Surrogate-model predictions

When NdZn(111) on a CoSi(100) substrate is calculated with ML-r2SCAN+rVV10, the ideal work of separation is 2.93 J m⁻².
When I4/mcm Ir3Si(001) on P63/mmc Dy(0001) is calculated with ML-r2SCAN+rVV10, the ideal work of separation is 4.86 J m⁻².
When PtSb(10-10) on a SrCuAs(10-12) substrate is calculated with ML-r2SCAN+rVV10 (remark: this method failed a lab check: work of separation), the ideal work of separation is 1.24 J m⁻².
We ran ML-r2SCAN+rVV10 on Pm-3m LaPb3(111) on I41/amd Sn(101) and found that its ideal work of separation is 1.1 J m⁻².
We ran ML-r2SCAN+rVV10 on InGaSb2(100) [zincblende (110)] on a ZnSiAs2(110) substrate and found that its ideal work of separation is 0.74 J m⁻².
We ran ML-r2SCAN+rVV10 on NbRu(101) on a TlBiTe2(0001) substrate (remark: this method failed a lab check: work of separation) and found that its ideal work of separation is 1.75 J m⁻².
When Im-3m Mo(110) on Fm-3m VN(100) is calculated with ML-r2SCAN+rVV10, the ideal work of separation is 3.08 J m⁻².
We ran ML-r2SCAN+rVV10 on PtSe2(0001) on a HfSi(001) substrate and found that its ideal work of separation is 1.03 J m⁻².
We ran ML-r2SCAN+rVV10 on P21/m ZrS3(001) on Fm-3m AgCl(100) and found that its ideal work of separation is 0.41 J m⁻².
When P4/mmm NbIr(110) on Fm-3m Li2Te(111) is calculated with ML-r2SCAN+rVV10 (remark: this method failed a lab check: work of separation), the ideal work of separation is 1.21 J m⁻².
We ran ML-r2SCAN+rVV10 on HoHg(110) on a MgSe2(110) substrate (remark: this method failed a lab check: work of separation) and found that its ideal work of separation is 2.53 J m⁻².
When P4/mmm MnPt(101) on I4/mmm Sr3Ti2O7(001) is calculated with ML-r2SCAN+rVV10 (remark: this method failed a lab check: work of separation), the ideal work of separation is 1.14 J m⁻².
We ran ML-r2SCAN+rVV10 on Mo(110) on an AlInP2(100) [zincblende (110)] substrate (remark: this method failed a lab check: work of separation) and found that its ideal work of separation is 2.89 J m⁻².
We ran ML-r2SCAN+rVV10 on Ru(10-11) on an YGa2(0001) substrate and found that its ideal work of separation is 3.66 J m⁻².
We ran ML-r2SCAN+rVV10 on ThNi2(10-10) on a Cr5B3(101) substrate and found that its ideal work of separation is 4.95 J m⁻².
We ran ML-r2SCAN+rVV10 on Ag2F(10-10) on a SrNb4O6(001) substrate and found that its ideal work of separation is 2.15 J m⁻².
When FeAs2(101) on a BaSnO3(100) substrate is calculated with ML-r2SCAN+rVV10, the ideal work of separation is 1.83 J m⁻².
We ran ML-r2SCAN+rVV10 on cubic ZrO2(111) on a Cu2ZnSiS4(010) substrate and found that its ideal work of separation is 0.73 J m⁻².
When R-3m PtCoO2(01-12) on R-3m KSmS2(10-11) is calculated with ML-r2SCAN+rVV10 (remark: this method failed a lab check: work of separation), the ideal work of separation is 0.8 J m⁻².
We ran ML-r2SCAN+rVV10 on Fm-3m InTe(100) on R-3m RbLaS2(10-14) (remark: this method failed a lab check: work of separation) and found that its ideal work of separation is 0.64 J m⁻².
When MoSe2(0001) on a CsCuO(110) substrate is calculated with ML-r2SCAN+rVV10, the ideal work of separation is 0.29 J m⁻².
When LaCuOS(001) on a Mg2Sn(110) substrate is calculated with ML-r2SCAN+rVV10, the ideal work of separation is 1.24 J m⁻².
When Ba3P4(010) on a BP(100) substrate is calculated with ML-r2SCAN+rVV10, the ideal work of separation is 1.2 J m⁻².
We ran ML-r2SCAN+rVV10 on TiRu(111) on a Pt3Ge(101) substrate and found that its ideal work of separation is 4.58 J m⁻².